Compound & Space group & Functional & ρ(300 K) [μΩ-cm] \\
\hline
BaC₁₈Ni₇Th₇V₄ & Pmm2, orthorhombic & ML-r2SCAN meta-GGA & 89 \\